rhombohedral Pd2Sc4Zn (space group R-3m) by ML-DFT (r2SCAN) → ħω_p 3.2 eV